Properties predicted by machine learning for known or invented materials.

| formula | symmetry | theory | bulk modulus [GPa] |
|---|---|---|---|
| La2NbO5 | Cm | ML-r²SCAN+rVV10 | 127 |